1. film of TaV$_{2}$ on AlSb(001): ML-r2SCAN meta-GGA interfacial energy σ 0.68 J m-2
2. RhBi on CdSe(0001): ML-r2SCAN meta-GGA interfacial energy σ 0.42 J m-2
3. film of Rh$_{3}$Te$_{2}$ on GaP(001): ML-r2SCAN meta-GGA interfacial energy σ 0.42 J m-2
4. film of PtZn on InAlAs$_{2}$(001): ML-r2SCAN meta-GGA interfacial energy σ 0.76 J m-2
5. film of NbCrN on Ge(111): ML-r2SCAN meta-GGA interfacial energy σ 0.45 J m-2
6. film of ErSi on InP(001): ML-r2SCAN meta-GGA interfacial energy σ -0.39 J m-2
7. film of HfGe$_{2}$ on Si(110): ML-r2SCAN meta-GGA interfacial energy σ 0.73 J m-2
8. Cr on Si(001), with segregated Ag: ML-r2SCAN meta-GGA interfacial energy σ 1.17 J m-2
9. film of AuAl$_{2}$ on SiGe(001): ML-r2SCAN meta-GGA interfacial energy σ 1.02 J m-2
10. film of ScZn on Ge(001): ML-r2SCAN meta-GGA interfacial energy σ -0.55 J m-2
11. film of Lu$_{3}$Si$_{5}$ on AlAs(110): ML-r2SCAN meta-GGA interfacial energy σ 0.21 J m-2
12. film of Pt$_{3}$In on InAlAs$_{2}$(001): ML-r2SCAN meta-GGA interfacial energy σ 0.23 J m-2
13. film of Cr$_{3}$Ga on Ge(110): ML-r2SCAN meta-GGA interfacial energy σ 1.49 J m-2
14. TiSb2 on SiGe(001): ML-r2SCAN meta-GGA interfacial energy σ 1.00 J m-2
15. film of Sn$_{4}$As$_{3}$ on Ge(110): ML-r2SCAN meta-GGA interfacial energy σ 0.51 J m-2
16. film of Zr$_{5}$Ge$_{3}$ on diamond(001): ML-r2SCAN meta-GGA interfacial energy σ 3.64 J m-2